ML-DFT-r2SCAN gives the (0 0 1) face of RbFO4 in Pnma, #62 a valence band maximum below the vacuum level of 6.66 eV.
ML-DFT-r2SCAN gives CoNiSi in Pnma, #62 an electrical resistivity at 300 K of 33.9 μΩ·cm.
ML-DFT-r2SCAN gives La4Sb3Se in Pm, #6 an electrical resistivity at 300 K of 45.1 μΩ·cm.
ML-DFT-r2SCAN predicts that Ti6Au5V in Immm, #71 has a plasma frequency of 3.08 eV.